{"formula": "K3Rb2IO6", "sg": "C2/m", "xc": "ML-DFT (r2SCAN)", "hole mass [m_e]": 11}